| Crystal | Symmetry | Case | Theory | Remark | (0/−1) level relative to the valence band maximum [eV] |
|---|---|---|---|---|---|
| Co₂Cs₂K₄O₅ | P4₂/mnm, no. 136 | N_O | ML-r2SCAN+rVV10 with HSE06 band edges | further charges may be stable | 2.29 |
| BaRb₂SnTe₄ | P2₁2₁2₁, no. 19 | K_Ba | ML-DD-RSH-CAM | further charges may be stable | 0.40 |